Machine-learning estimates, not calculations

{"compound": "NaYS2 (0001) on PbTi3O7 (101)", "method": "estimated r2SCAN+rVV10", "W_sep [J/m^2]": 0.69}
{"compound": "TaRu (111) on TiSi2 (001) [Fddd]", "method": "estimated r2SCAN+rVV10", "W_sep [J/m^2]": 4.31}
{"compound": "V3Ge (111) on CoSi2 (111)", "method": "estimated r2SCAN+rVV10", "W_sep [J/m^2]": 4.92}
{"compound": "Ag3Sn (001) on Pd16S7 (110)", "method": "estimated r2SCAN+rVV10", "W_sep [J/m^2]": 2.28}
{"compound": "DyH2 (111) on ErMg (100)", "method": "estimated r2SCAN+rVV10", "W_sep [J/m^2]": 1.6}
{"compound": "P-3m1 PtTe2(0001) on Im-3m Mo(111)", "method": "estimated r2SCAN+rVV10", "W_sep [J/m^2]": 2.12}
{"compound": "Xe (110) on BP (110)", "method": "estimated r2SCAN+rVV10", "W_sep [J/m^2]": 0.19}
{"compound": "LuPd (110) on CuInSe2 (110)", "method": "estimated r2SCAN+rVV10", "remark": "this method failed a lab check: work of separation", "W_sep [J/m^2]": 1.83}
{"compound": "I-42m V3S(110) on Fm-3m TbTe(100)", "method": "estimated r2SCAN+rVV10", "W_sep [J/m^2]": 1.6}
{"compound": "Cr3Si (110) on Co2AlSi2 (01-11)", "method": "estimated r2SCAN+rVV10", "W_sep [J/m^2]": 4.83}
{"compound": "PdHg (111) on WTe2 (001)", "method": "estimated r2SCAN+rVV10", "W_sep [J/m^2]": 0.98}
{"compound": "RhSi (100) on hexagonal GaN (10-10)", "method": "estimated r2SCAN+rVV10", "remark": "this method failed a lab check: work of separation", "W_sep [J/m^2]": 2.12}
{"compound": "CuTe (001) on Sr2TiO4 (001)", "method": "estimated r2SCAN+rVV10", "remark": "this method failed a lab check: work of separation", "W_sep [J/m^2]": 0.32}
{"compound": "TaAs (103) on Cr3C (011)", "method": "estimated r2SCAN+rVV10", "W_sep [J/m^2]": 3.6}
{"compound": "TiAl-terminated Ti3AlN (001) (antiperovskite type)–Cu (111) interface", "method": "estimated r2SCAN+rVV10", "remark": "this method has passed no lab check, and failed one on pairs that react", "W_sep [J/m^2]": 3.1}
{"compound": "BaSrTi2O6 (110) [perovskite (100)] on TaON (100)", "method": "estimated r2SCAN+rVV10", "W_sep [J/m^2]": 0.91}
{"compound": "Ni (100) on SrGd2O4 (001)", "method": "estimated r2SCAN+rVV10", "remark": "this method failed a lab check: work of separation", "W_sep [J/m^2]": 1.47}
{"compound": "P4/mmm CoPt(100) on P4/mmm TaRu(110)", "method": "estimated r2SCAN+rVV10", "W_sep [J/m^2]": 5.06}
{"compound": "Co(0001) on WSi-ended W5Si3(110) (W5Si3 structure)", "method": "estimated r2SCAN+rVV10", "remark": "this method has passed no lab check, and failed one on pairs that react", "W_sep [J/m^2]": 4.64}
{"compound": "Fe3Si (111) on Lu2Si2O7 (110)", "method": "estimated r2SCAN+rVV10", "remark": "this method failed a lab check: work of separation", "W_sep [J/m^2]": 1.8}
{"compound": "Cmcm ZrSi(010) on R-3 La4Ti3O12(10-14)", "method": "estimated r2SCAN+rVV10", "remark": "this method failed a lab check: work of separation", "W_sep [J/m^2]": 1.17}
{"compound": "Pm-3m TmAu(111) on Pmc21 ScAlN2(100) [wurtzite (11-20)]", "method": "estimated r2SCAN+rVV10", "remark": "this method failed a lab check: work of separation", "W_sep [J/m^2]": 1.97}
{"compound": "Ti-terminated Ti2AlC (0001) (211 MAX type)–Sn (100) interface", "method": "estimated r2SCAN+rVV10", "remark": "this method has passed no lab check, and failed one on pairs that react", "W_sep [J/m^2]": 3.4}
{"compound": "PtSi (210) (MnP type)–Ta (110) interface", "method": "estimated r2SCAN+rVV10", "remark": "this method has passed no lab check, and failed one on pairs that react", "W_sep [J/m^2]": 3.78}
{"compound": "Pm-3m FeCo(110) on P2/c ZnWO4(010)", "method": "estimated r2SCAN+rVV10", "remark": "this method failed a lab check: work of separation", "W_sep [J/m^2]": 1.28}
{"compound": "Pmmn TaNi3(001) on P21/m Ta2Se3(10-1)", "method": "estimated r2SCAN+rVV10", "W_sep [J/m^2]": 1.7}
{"compound": "PdAs2 (110) on As2Se3 (010)", "method": "estimated r2SCAN+rVV10", "remark": "this method failed a lab check: work of separation", "W_sep [J/m^2]": 0.53}
{"compound": "AlAs (110) on FeSe2 (101)", "method": "estimated r2SCAN+rVV10", "W_sep [J/m^2]": 0.86}
{"compound": "Ta3AlC2 (0001) on ScSb (100)", "method": "estimated r2SCAN+rVV10", "W_sep [J/m^2]": 2.78}
{"compound": "Cu (110) on ThNi2 (0001)", "method": "estimated r2SCAN+rVV10", "W_sep [J/m^2]": 3.76}
{"compound": "FeSi (100) on MgO2H2 (0001)", "method": "estimated r2SCAN+rVV10", "W_sep [J/m^2]": 0.46}
{"compound": "LiC (112) on MgS (100)", "method": "estimated r2SCAN+rVV10", "W_sep [J/m^2]": 0.52}